# Neural-network predictions for materials that may not exist

According to ML-DFT-HSE06, RhCuAuIn (space group Pmmm) has a predicted band gap of 0.00 eV.